Surrogate-model predictions for possibly hypothetical materials:

Task: estimate the ML-HSE06 + SOC result for In0.1875Al0.1875Ga0.625N/AlN on GaSb(10−10).
Answer: predicted bandgap of In₀.₁₈₇₅Al₀.₁₈₇₅Ga₀.₆₂₅N 1.0 eV

Task: estimate the ML-HSE06 + SOC result for InAs/In0.5625Ga0.4375As0.0625P0.9375 on GaAs0.5P0.5(001).
Answer: predicted bandgap of InAs 0.33 eV

Task: estimate the ML-HSE06 + SOC result for the InₓAl₁₋ₓN (x = 0.125)/AlₓGa₁₋ₓN (x = 0.75) heterojunction grown on Mg₀.₂₅Zn₀.₇₅O(0001).
Answer: predicted bandgap of In₀.₁₂₅Al₀.₈₇₅N 4.1 eV

Q: What does ML-HSE06 + SOC give for the GaSb/InₓAl₁₋ₓSb (x = 0.125) heterojunction grown on InP(001)?
A: The predicted bandgap of GaSb is 0.7 eV.

Q: What does ML-HSE06 + SOC give for the AlAs₁₋ₓPₓ (x = 0.125)/HgₓMg₁₋ₓS (x = 0.5625) heterojunction grown on Zn₀.₇₅Cd₀.₂₅Se(110)?
A: The predicted bandgap of AlAs₀.₈₇₅P₀.₁₂₅ is 1.9 eV.

Task: estimate the ML-HSE06 + SOC result for the In₀.₁₂₅Al₀.₈₇₅As₀.₄₃₇₅P₀.₅₆₂₅/CdS₁₋ₓSeₓ (x = 0.25) heterojunction grown on InP(001).
Answer: predicted bandgap of In₀.₁₂₅Al₀.₈₇₅As₀.₄₃₇₅P₀.₅₆₂₅ 1.6 eV

Q: What does ML-HSE06 + SOC give for the In₀.₁₂₅Al₀.₁₈₇₅Ga₀.₆₈₇₅Sb/In₀.₃₁₂₅Al₀.₃₇₅Ga₀.₃₁₂₅As₀.₆₈₇₅Sb₀.₃₁₂₅ heterojunction grown on AlAs₀.₃₇₅Sb₀.₆₂₅(001)?
A: The predicted bandgap of In₀.₁₂₅Al₀.₁₈₇₅Ga₀.₆₈₇₅Sb is 0.8 eV.

Task: estimate the ML-HSE06 + SOC result for the AlₓGa₁₋ₓP (x = 0.75)/InₓAl₁₋ₓP (x = 0.5625) heterojunction grown on GaAs(001).
Answer: predicted bandgap of Al₀.₇₅Ga₀.₂₅P 1.8 eV

Task: estimate the ML-HSE06 + SOC result for the Al₀.₈₁₂₅Ga₀.₁₈₇₅As₀.₉₃₇₅P₀.₀₆₂₅/AlₓGa₁₋ₓP (x = 0.5625) heterojunction grown on GaAs₀.₅P₀.₅(110).
Answer: predicted bandgap of Al₀.₈₁₂₅Ga₀.₁₈₇₅As₀.₉₃₇₅P₀.₀₆₂₅ 1.7 eV

Task: estimate the ML-HSE06 + SOC result for Si0.96875Sn0.03125/Si0.6875Ge0.1875Sn0.125 on Si0.5Ge0.5(001).
Answer: predicted bandgap of Si₀.₉₆₈₇₅Sn₀.₀₃₁₂₅ 0.8 eV

Q: What does ML-HSE06 + SOC give for InP/In0.625Al0.375As0.625P0.375 on GaAs(001)?
A: The predicted bandgap of InP is 1.4 eV.

Task: estimate the ML-HSE06 + SOC result for the In₀.₀₆₂₅Ga₀.₉₃₇₅As₀.₈₇₅Sb₀.₁₂₅/InₓAl₁₋ₓAs (x = 0.3125) heterojunction grown on GaAs(001).
Answer: predicted bandgap of In₀.₀₆₂₅Ga₀.₉₃₇₅As₀.₈₇₅Sb₀.₁₂₅ 1.0 eV